compound & space group & method & predicted bandgap energy [eV] \\
\hline
ZnCu$_{4}$Si$_{6}$Rh$_{12}$ & Cmcm & ML-r2SCAN & 0.00 \\